Estimates for ideal, clean interfaces

With ML-r2SCAN+rVV10, we obtain for InGaP2(100) [P-4m2] [zincblende (110)] covered by CaSnO3(01-12) [R-3] an interface separation energy of 1.18 J/m².

Calculations on Ag(100) [Fm-3m] covered by PdCoO2(01-15) [R-3m] with ML-r2SCAN+rVV10 yield an interface separation energy of 2.05 J/m².

Calculations on Hf3AlN(010) [Cmcm] covered by NdPt2(110) [Fd-3m] with ML-r2SCAN+rVV10 yield an interface separation energy of 4.26 J/m².

With ML-r2SCAN+rVV10, we obtain for P4/mbm Ta3B2(111) on Pnma BaCO3(100) (remark: this method failed a lab check: work of separation) an interface separation energy of 1.14 J/m².

Calculations on Ni3P(110) [I-4] covered by NdMg2(110) [Fd-3m] with ML-r2SCAN+rVV10 yield an interface separation energy of 2.71 J/m².

With ML-r2SCAN+rVV10, we obtain for TaRuSb(110) [F-43m] covered by Al(110) [Fm-3m] (remark: this method failed a lab check: work of separation) an interface separation energy of 2.51 J/m².

Calculations on Lu2Sn2O7(110) [Fd-3m] covered by Nb3Al2C(110) [P4132] with ML-r2SCAN+rVV10 (remark: this method failed a lab check: work of separation) yield an interface separation energy of 2.48 J/m².

With ML-r2SCAN+rVV10, we obtain for a Pd(001) coating on LaB6(111) (remark: this method has passed no lab check, and failed one on pairs that react) a work of interfacial separation per unit area of 2.87 J/m².

With ML-r2SCAN+rVV10, we obtain for Cu3NbS4(100) [P-43m] covered by SrO2(001) [I4/mmm] an interface separation energy of 0.6 J/m².

Calculations on Zr5Ge3(10-10) [P63/mcm] covered by LaRh(010) [Cmcm] with ML-r2SCAN+rVV10 yield an interface separation energy of 2.46 J/m².

Calculations on W(110) [Pm-3n] covered by Nb2Se(001) [C2/m] with ML-r2SCAN+rVV10 yield an interface separation energy of 2.97 J/m².

Calculations on P4/mmm NbRu(101) on P63/mmc Mg(10-10) with ML-r2SCAN+rVV10 yield an interface separation energy of 2.73 J/m².

With ML-r2SCAN+rVV10, we obtain for MoP2(010) [Cmc21] covered by Pd3Te2(110) [Cmcm] an interface separation energy of 1.69 J/m².

Calculations on NdAlO3(01-12) [R-3c] covered by Sr2ZnN2(001) [I4/mmm] with ML-r2SCAN+rVV10 yield an interface separation energy of 1.35 J/m².

Calculations on HfB2(11-20) [P6/mmm] covered by MoP(10-10) [P-6m2] with ML-r2SCAN+rVV10 yield an interface separation energy of 2.99 J/m².

Calculations on CaSnO3(0001) [R-3] covered by ZrRh3(111) [Pm-3m] with ML-r2SCAN+rVV10 (remark: this method failed a lab check: work of separation) yield an interface separation energy of 1.32 J/m².

With ML-r2SCAN+rVV10, we obtain for MnPt(110) [P4/mmm] covered by ZrGe2(021) [Cmcm] an interface separation energy of 2.8 J/m².

With ML-r2SCAN+rVV10, we obtain for TaN(100) [Fm-3m] covered by Nb3B4(001) [Immm] an interface separation energy of 2.86 J/m².

With ML-r2SCAN+rVV10, we obtain for P63/mmc Os(10-11) on C2/m AlNbO4(001) (remark: this method failed a lab check: work of separation) an interface separation energy of 1.51 J/m².

Calculations on Zr(10-10) [P63/mmc] covered by YB4(001) [P4/mbm] with ML-r2SCAN+rVV10 yield an interface separation energy of 5.67 J/m².

With ML-r2SCAN+rVV10, we obtain for Tc(10-10) [P63/mmc] covered by Mo3Te4(10-11) [R-3] an interface separation energy of 2.07 J/m².

Calculations on Fm-3m LiF(100) on R3m Sb2TeSe2(0001) with ML-r2SCAN+rVV10 yield an interface separation energy of 0.24 J/m².

With ML-r2SCAN+rVV10, we obtain for Ba4As2O(001) [I4/mmm] covered by W2B(001) [I4/mcm] (remark: this method failed a lab check: work of separation) an interface separation energy of 1.7 J/m².

With ML-r2SCAN+rVV10, we obtain for Nb3S4(10-10) [P63/m] covered by LaH2(111) [Fm-3m] an interface separation energy of 1.82 J/m².

With ML-r2SCAN+rVV10, we obtain for Fd-3m LaRh2(110) on Pm-3m K3OI(110) (remark: this method failed a lab check: work of separation) an interface separation energy of 1.16 J/m².

With ML-r2SCAN+rVV10, we obtain for CaO(100) [Fm-3m] covered by AuSn(10-11) [P63/mmc] (remark: this method failed a lab check: work of separation) an interface separation energy of 0.8 J/m².

With ML-r2SCAN+rVV10, we obtain for Fm-3m Au(111) on I4/mcm Nb5Si3(101) an interface separation energy of 3.14 J/m².

Calculations on NiO(100) [Fm-3m] covered by KMnF3(100) [Pm-3m] with ML-r2SCAN+rVV10 yield an interface separation energy of 2.04 J/m².

With ML-r2SCAN+rVV10, we obtain for a Re(0001) coating on Sc2O3(110) (remark: this method failed a lab check: a work of adhesion's change between two substrates) a work of interfacial separation per unit area of 1.52 J/m².

With ML-r2SCAN+rVV10, we obtain for I4/mmm In(001) on Pm-3m VTc(100) an interface separation energy of 3.56 J/m².

Calculations on MgAl2C2(10-11) [P-3m1] covered by PbTiO3(110) [Pm-3m] with ML-r2SCAN+rVV10 yield an interface separation energy of 1.8 J/m².

Calculations on a Be(0001) coating on Mo-terminated Mo2B(001) with ML-r2SCAN+rVV10 (remark: this method has passed no lab check, and failed one on pairs that react) yield a work of interfacial separation per unit area of 4.58 J/m².